Calculated results with some random noise added

Compound; Symmetry; Case; Functional; +1/0 ionization level above the VBM [eV]
diamond cubic Si; Fd-3m; Bi on Si's site; approximate HSE06; 0.99